Learned estimates of DFT results

[ML-r2SCAN0] Sc3FeO6 (space group R-3) (remark: without LO-TO splitting): top zone-centre optical mode = 698 cm-1
[ML-r2SCAN+U] orthorhombic La₂Sc₃Ta₃Fe₄S₁₄O₇ (space group Imma) (remark: without LO-TO splitting): top zone-centre optical mode = 721 cm-1